crystal	space group	theory	result
cubic PbInO3	Pm-3m, cubic	ML-r2SCAN, quasi-harmonic to first order	mean linear thermal expansion at 300 K by r2SCAN 11.3 10⁻⁶/K
ScAg4	I4/m	ML-r2SCAN, quasi-harmonic to first order	mean linear thermal expansion at 300 K by r2SCAN 16.7 10⁻⁶/K
orthorhombic GaMg2Ge	Amm2, orthorhombic	ML-r2SCAN, quasi-harmonic to first order	mean linear thermal expansion at 300 K by r2SCAN 19.3 10⁻⁶/K
rhombohedral In2Ir3Ti2	R-3m, rhombohedral	ML-r2SCAN, quasi-harmonic to first order	mean linear thermal expansion at 300 K by r2SCAN 8.8 10⁻⁶/K
orthorhombic PtTi3N	Imma, orthorhombic	ML-r2SCAN+rVV10, quasi-harmonic to first order	mean linear thermal expansion at 300 K by r2SCAN 6.7 10⁻⁶/K
orthorhombic Sc4GeSe3	Cmmm, orthorhombic	ML-r²SCAN	mean linear thermal expansion at 300 K 12.2 ppm/K
Co2ZnSi	Fm-3m	ML-r²SCAN	mean linear thermal expansion at 300 K 11.5 ppm/K
rhombohedral PbMnO3	R-3, rhombohedral	ML-r2SCAN+U	mean linear thermal expansion at 300 K 9.4 ppm/K
ZrVGaC	P63mc	ML-r2SCAN, quasi-harmonic to first order	mean linear thermal expansion at 300 K by r2SCAN 7.6 10⁻⁶/K
monoclinic ScSbO4	P2/c, monoclinic	ML-r2SCAN, quasi-harmonic to first order	mean linear thermal expansion at 300 K by r2SCAN 4.2 10⁻⁶/K
Ru2MnGa	Fm-3m	ML-r²SCAN	mean linear thermal expansion at 300 K 8.3 ppm/K
ThZrO4	P-1	ML-r²SCAN	mean linear thermal expansion at 300 K 6.8 ppm/K
tetragonal Al10Mn3Te6S10	I-42d, tetragonal	ML-r2SCAN+rVV10	mean linear thermal expansion at 300 K 6.3 ppm/K
tetragonal BiAg4Al2Mg	I4/mmm, tetragonal	ML-r²SCAN	mean linear thermal expansion at 300 K 22.6 ppm/K
tetragonal Ta3Si2	P4/mbm, tetragonal	ML-r²SCAN	mean linear thermal expansion at 300 K 6.6 ppm/K
trigonal Tl4Pd2Li3	P-3m1, trigonal	ML-r2SCAN, quasi-harmonic to first order	mean linear thermal expansion at 300 K by r2SCAN 31.5 10⁻⁶/K
CeTiW2S2	P4/nmm	ML-r2SCAN, quasi-harmonic to first order	mean linear thermal expansion at 300 K by r2SCAN 8.3 10⁻⁶/K
Ba2GaSb4IrPtAu	P-3m1	ML-r2SCAN+rVV10, quasi-harmonic to first order	mean linear thermal expansion at 300 K by r2SCAN 12.3 10⁻⁶/K
rhombohedral NbTi2MgLiC2O3	R3m, rhombohedral	ML-r2SCAN, quasi-harmonic to first order	mean linear thermal expansion at 300 K by r2SCAN 9.9 10⁻⁶/K
orthorhombic Cr2Ni	Pnma, orthorhombic	ML-r2SCAN, quasi-harmonic to first order	mean linear thermal expansion at 300 K by r2SCAN 12.0 10⁻⁶/K
tetragonal Cd6Ti3Li6O16	P4/m, tetragonal	ML-r²SCAN	mean linear thermal expansion at 300 K 12.7 ppm/K
BaCa2MgPt	P4/mmm	ML-r2SCAN, quasi-harmonic to first order	mean linear thermal expansion at 300 K by r2SCAN 14.7 10⁻⁶/K
orthorhombic Al12TiZr2C12	Cmc21, orthorhombic	ML-r²SCAN	mean linear thermal expansion at 300 K 5.1 ppm/K
monoclinic ZrScO3F	P21, monoclinic	ML-r2SCAN, quasi-harmonic to first order	mean linear thermal expansion at 300 K by r2SCAN 7.1 10⁻⁶/K
hexagonal Zn2RhNiBa4	P-6m2, hexagonal	ML-r2SCAN, quasi-harmonic to first order	mean linear thermal expansion at 300 K by r2SCAN 17.7 10⁻⁶/K
TaRhB2	Pnma	ML-r2SCAN, quasi-harmonic to first order	mean linear thermal expansion at 300 K by r2SCAN 6.1 10⁻⁶/K
hexagonal Sc2GeC	P63/mmc, hexagonal	ML-r2SCAN+rVV10, quasi-harmonic to first order	mean linear thermal expansion at 300 K by r2SCAN 9.7 10⁻⁶/K
tetragonal TcNbN	I41md, tetragonal	ML-r2SCAN, quasi-harmonic to first order	mean linear thermal expansion at 300 K by r2SCAN 5.2 10⁻⁶/K
monoclinic Pd2Ca6N	P21/c, monoclinic	ML-r2SCAN, quasi-harmonic to first order	mean linear thermal expansion at 300 K by r2SCAN 14.9 10⁻⁶/K
InGeS	Pca21	ML-r2SCAN, quasi-harmonic to first order	mean linear thermal expansion at 300 K by r2SCAN 11.0 10⁻⁶/K
tetragonal SnBa2O4	I4/mmm, tetragonal	ML-r2SCAN, quasi-harmonic to first order	mean linear thermal expansion at 300 K by r2SCAN 10.1 10⁻⁶/K
MgAl2Se4	Pm	ML-r2SCAN+rVV10	mean linear thermal expansion at 300 K 8.0 ppm/K